Approximate values: calculated results with some random noise added.

In the approximate DFT (r2SCAN) description of vacancy-assisted diffusion of substitutional nitrogen on oxygen sites in Al2O3 (C2/m, no. 12, θ-phase, singly negative) (remark: At the highest saddle the closed shell isn't the lowest electronic state), the activation barrier for 3D migration (upper bound) is 4.97 eV.
Checked the approximate DFT (r2SCAN) activation barrier for 3D migration (upper bound) for vacancy-assisted diffusion of substitutional tin on titanium sites in TiSi2 (Fddd, no. 70, C54) and got 4.41 eV.
The approximate DFT (r2SCAN) value of the activation barrier for 3D migration (upper bound) for vacancy-assisted diffusion of substitutional silicon on titanium sites in TiO2 (I4_1/amd, no. 141, anatase, net charge -4) is 3.1 eV.
Here the activation barrier for 3D migration (upper bound) for C migration by the interstitial mechanism in HfO2 (P21/c, monoclinic, charge +4) is given by approximate DFT (r2SCAN) as 2.7 eV.
Next is interstitial gallium (Ga_i) diffusion in SiC (P6_3mc, no. 186, 4H, singly positive), where approximate DFT (r2SCAN) puts the activation barrier for 3D migration (upper bound) at about 2.81 eV.
The predicted activation barrier for 3D migration (upper bound) for interstitial arsenic (As_i) diffusion in GeO2 (P4_2/mnm, no. 136, rutile, triply positive), using approximate DFT (r2SCAN), is about 2.31 eV.
